1. TaRuLu2O6 in R3, #146: ML-r²SCAN+U and HSE06 refractive index 2.29
2. La2ZrTe4Se in Pnma: ML-r²SCAN and r²SCAN+rVV10 refractive index 3.59
3. Y4Mg2Te2S9 in Aea2, #41: ML-DFT-r2SCAN refractive index 2.81
4. Li2ZnInF7 in Pnma: ML-r²SCAN+U and HSE06 refractive index 1.463